Estimates for ideal, clean interfaces

{"formula": "P63/mmc Tc(0001) on Pm-3m TmTl(111)", "xc": "ML-estimated r²SCAN+rVV10", "interfacial work of separation [J m-2]": 3.03}
{"formula": "P4/mmm TaRu(101) on I41/amd ZrSiO4(100)", "xc": "ML-estimated r²SCAN+rVV10", "remark": "this method failed a lab check: work of separation", "interfacial work of separation [J m-2]": 1.44}
{"formula": "Li(110)/Ta2O5(100) (B-type pentoxide type)", "xc": "ML-estimated r²SCAN+rVV10", "remark": "this method failed a lab check: a work of adhesion's change between two substrates", "interfacial work of separation [J m-2]": 1.57}
{"formula": "Ti(0001)/MoB2(01−12) (rhombohedral MoB2 type)", "xc": "ML-estimated r²SCAN+rVV10", "remark": "this method has passed no lab check, and failed one on pairs that react", "interfacial work of separation [J m-2]": 5.95}